Surrogate-model predictions

formula  space group  system  functional  migration barrier [eV]
HfO2 (hafnia)  Pca21  yttrium–vacancy pair moving on the hafnium sublattice, polar orthorhombic, q=-5  estimated HSE06  2.91
CdTe  F-43m  vanadium migration by the interstitial mechanism, zinc-blende, charge +2  surrogate r2SCAN  0.96
BeO (beryllia)  P63mc  chlorine–vacancy pair moving on the oxygen sublattice, wurtzite, q=+3  surrogate r2SCAN  2.65
Ga2O3 (gallium(III) oxide)  C2/m  migration of the hydrogen interstitial, β-phase, q=-1  ML-estimated r2SCAN  1.04